Values estimated by a neural network for materials that may not exist

compound, space group, functional, formation energy [eV/atom]
Ti12H19MgN5O2S, P-1, ML-r2SCAN+rVV10, -1.1
BaAuNb4, "P-6m2, hexagonal", ML-DFT-r2SCAN, 0.1